# Neural-network predictions

When a CoAl(110) coating on anti-rutile-type Ti2N(111) is calculated with ML-r2SCAN+rVV10 (remark: this method failed a lab check), the ideal work of separation is 3.11 J/m^2.